Learned estimates of DFT results for possibly hypothetical materials (not simulated directly).

InAuSb (space group No. 198); ML-r2SCAN+rVV10; localized surface plasmon resonance quality factor −ε1/ε2 at 633 nm: 0.37